# Approximate values from a learned model for possibly hypothetical materials

We ran ML-r2SCAN+rVV10 with HSE06 band edges on the CaSe (100) (Fm-3m)/Ag$_3$AsS$_3$ (11-20) (R3c) interface and found that its valence offset (film less substrate) is -0.61 eV.